About these data: all values are estimated by a machine-learned model of the named method and are neither calculated nor measured. Some random noise has been added.

In the ML-predicted HSE06 description of the nearest-neighbour configuration of an interstitial Zr atom and a single vacancy in silicon (remark: all defects neutral), the pairwise binding energy is about 3.00 eV.
Checked the ML-predicted HSE06 binding energy (drop in energy from two distant neutral defects to one neutral pair) for a single Cr interstitial and Au occupying one Zn site in adjacent positions in the zinc-blende ZnSe lattice and got 3.1 eV.
For reference, the ML-predicted HSE06 pair binding energy (neutral charge states, negative if unbound) for the first-neighbour pair formed by Cd at a site normally held by Si and the Mg_Si substitutional defect in Si (Fd-3m) is 1.52 eV.
Q: What is the ML-predicted HSE06 pair binding strength (energy by which the neutral pair lies below its separate neutral constituents) for SiGe, ordered as zinc blende (the real alloy is random) containing Y occupying one Si site and one Zr atom in an interstitial position as nearest neighbours? A: 2.40 eV.
For a system consisting of Al3Sc(111) bonded to HfC(001) (rock salt structure) with 4.7 C atoms per square nanometre in between (remark: this method has passed no lab check, and failed one on pairs that react), the ML-predicted r2SCAN+rVV10 relaxed film-substrate work of separation is about 2.6 J/m2.
In the ML-predicted r2SCAN+rVV10 description of AgMg(110) on Si-ended Ti3SiC2(0001) (312 MAX structure) with an amount of Mg equivalent to 0.58 ML where the two meet (remark: this method has passed no lab check, and failed one on pairs that react), the interfacial work of separation is 1.8 J/m².
For the interstitial detachment energy (cost of moving the added interstitial far from the cluster, all species neutral) of an extra Pd atom between lattice sites attached to a vacancy decorated with four Sn on adjacent substitutional sites in silicon, ML-predicted HSE06 yields 1.4 eV.
System: a vacancy whose nearest neighbours include one Se in germanium with the Ta_i defect attached (remark: all defects neutral); functional: ML-predicted HSE06; stepwise interstitial binding energy: 2.40 eV.
For reference, the ML-predicted r2SCAN relaxed separation work for the Pb(111)/Al-ended Ti2AlC(0001) (211 MAX structure) interface with 2.8e14 atoms/cm² of S (remark: not checked against measurements) is about 0.5 J/m².
